Estimated by a model fitted to DFT

We ran ML-r²SCAN+rVV10 on LaZn5(10-10) [P6/mmm] on Co2MnGe(111) [Fm-3m] and found that its W_sep is 3.73 J/m^2.
When Pnma SrRuO3(100) on Fm-3m AgCl(100) is calculated with ML-r²SCAN+rVV10 (remark: this method failed a lab check: work of separation), the W_sep is 0.81 J/m^2.
We ran ML-r²SCAN+rVV10 on R-3m CuCrO2(1-102) on I4/mcm TlSe(211) and found that its W_sep is 0.77 J/m^2.
We ran ML-r²SCAN+rVV10 on Ir(001) on VB(111) (CrB structure) (remark: this method has passed no lab check, and failed one on pairs that react) and found that its W_sep is 6.19 J/m^2.
When Cs2Se3(010) [Cmc2_1] on La2O2Te(102) [I4/mmm] is calculated with ML-r²SCAN+rVV10, the W_sep is 0.43 J/m^2.
When C2/m Nb2Se(001) on R-3m CdCl2(0001) is calculated with ML-r²SCAN+rVV10 (remark: this method failed a lab check: work of separation), the W_sep is 0.35 J/m^2.
When TaIr3(100) [Pm-3m] on Zr3Ge(100) [P4_2/n] is calculated with ML-r²SCAN+rVV10, the W_sep is 5.19 J/m^2.
We ran ML-r²SCAN+rVV10 on Zr5Ge3(10-10) [P6_3/mcm] on AgGaSe2(110) [I-42d] (remark: this method failed a lab check: work of separation) and found that its W_sep is 2.54 J/m^2.
We ran ML-r²SCAN+rVV10 on BaSiO3(001) [P2_12_12_1] on InPS4(100) [I-4] and found that its W_sep is 0.3 J/m^2.
When the Zr(0001)/Si-terminated CoSi(111) interface is calculated with ML-r²SCAN+rVV10 (remark: this method has passed no lab check, and failed one on pairs that react), the W_sep is 4.66 J/m^2.
We ran ML-r²SCAN+rVV10 on KSmS2(10-14) [R-3m] on Sb2Se3(101) [Pnma] and found that its W_sep is 0.36 J/m^2.
We ran ML-r²SCAN+rVV10 on Al(100) [Fm-3m] on LaPt2(111) [Fd-3m] and found that its W_sep is 2.86 J/m^2.